Q: What does an ML model of the study of adsorption in HSE06 (starting from r2SCAN's structures) give for a (113)-oriented Ag₉As₆Sn₁₈ZnZr₅ surface in #99?
A: The HSE06 ΔE_ads(Cl) is -1.6 eV.

Task: estimate the ML-RPBE result for a (001)-oriented AuGaMn₂Ti₄ surface in #63.
Answer: DFT-RPBE adsorption energy E_ads of C 0.9 eV